Estimated by a model fitted to DFT

At the surrogate r2SCAN+rVV10 level, hexagonal YB2(10-11) deposited on L12 VIr3(110) shows a work of separation per unit area of 4.21 J m-2. At the surrogate r2SCAN+rVV10 level, hexagonal Sm(0001) deposited on β-SiB3(110) (remark: this method failed a lab check: work of separation) shows a work of separation per unit area of 3.32 J m-2. According to surrogate r2SCAN+rVV10, C15 HfMo2(111) deposited on tetragonal TiAl3(001) has a work of separation per unit area of 4.67 J m-2. At the surrogate r2SCAN+rVV10 level, rhombohedral B13C2(01-12) deposited on fluorite CaF2(110) (remark: this method failed a lab check: work of separation) shows a work of separation per unit area of 1.28 J m-2. At the surrogate r2SCAN+rVV10 level, orthorhombic CoB(001) deposited on tetragonal Ca2ZnN2(110) (remark: this method failed a lab check: work of separation) shows a work of separation per unit area of 2.07 J m-2. According to surrogate r2SCAN+rVV10, orthorhombic GeS(100) deposited on trigonal BaMg2As2(10-11) has a work of separation per unit area of 0.49 J m-2. According to surrogate r2SCAN+rVV10, hexagonal AlB2(10-11) deposited on cubic BaZrO3(100) (remark: this method failed a lab check: work of separation) has a work of separation per unit area of 1.3 J m-2. At the surrogate r2SCAN+rVV10 level, Im-3m Nb(111) on Cmcm NbB(010) shows a work of separation per unit area of 4.64 J m-2.